Predictions of a model fitted to DFT for materials that may not exist

Calculations on the CaS(100)/PtO2(100) heterojunction with ML-r2SCAN+rVV10 with HSE06 band edges yield a valence offset (film less substrate) of 0.1 eV.
With ML-r2SCAN+rVV10 with HSE06 band edges, we obtain for the TiPtGe(100)/CuCl(100) heterojunction a valence offset (film less substrate) of 0.6 eV.
With ML-r2SCAN+rVV10 with HSE06 band edges, we obtain for the KCl(110)/AgAlTe2(103) heterojunction a valence offset (film less substrate) of -3.2 eV.
With ML-r2SCAN+rVV10 with HSE06 band edges, we obtain for Pbcn CaB2O4(101) on F-43m ZnSe(110) a valence offset (film less substrate) of -2.8 eV.
With ML-r2SCAN+rVV10 with HSE06 band edges, we obtain for the SrV2O6(001)/MoSe2(0001) heterojunction a valence offset (film less substrate) of -2.8 eV.
Calculations on the Sr3Ti2O7(001)/Ba2In2O5(100) heterojunction with ML-r2SCAN+rVV10 with HSE06 band edges yield a valence offset (film less substrate) of -1.1 eV.
With ML-r2SCAN+rVV10 with HSE06 band edges, we obtain for Pnma SrCO3(101) on I41/a SrMoO4(001) a valence offset (film less substrate) of 0.8 eV.
With ML-r2SCAN+rVV10 with HSE06 band edges, we obtain for the hexagonal MoTe2(0001)/Sb2S3(100) heterojunction a valence offset (film less substrate) of 0.5 eV.
With ML-r2SCAN+rVV10 with HSE06 band edges, we obtain for the ScF3(110)/CuRhO2(10-14) heterojunction a valence offset (film less substrate) of -4.4 eV.
With ML-r2SCAN+rVV10 with HSE06 band edges, we obtain for R-3 CaPdF6(01-12) on Pnma YAlO3(001) a valence offset (film less substrate) of -2.0 eV.
Calculations on the TlF(100)/Rb2O(111) heterojunction with ML-r2SCAN+rVV10 with HSE06 band edges yield a valence offset (film less substrate) of -2.7 eV.
Calculations on P-4m2 Si3Ge(112) [diamond structure (110)] on P42/mnm TiO2(110) with ML-r2SCAN+rVV10 with HSE06 band edges yield a valence offset (film less substrate) of 2.7 eV.
With ML-r2SCAN+rVV10 with HSE06 band edges, we obtain for the rhombohedral BaTiO3(11-20)/KErTe2(10-14) heterojunction (remark: 4f levels left out) a valence offset (film less substrate) of -3.4 eV.
Calculations on the cubic CdSe(100)/LaNbO4(010) heterojunction with ML-r2SCAN+rVV10 with HSE06 band edges yield a valence offset (film less substrate) of 2.7 eV.
With ML-r2SCAN+rVV10 with HSE06 band edges, we obtain for Fm-3m Ba2MgWO6(111) on F-43m BP(100) a valence offset (film less substrate) of -2.8 eV.
With ML-r2SCAN+rVV10 with HSE06 band edges, we obtain for R-3m Ge4As2Te7(0001) on I4/mmm Sm2O2Te(101) (remark: 4f levels left out) a valence offset (film less substrate) of -0.1 eV.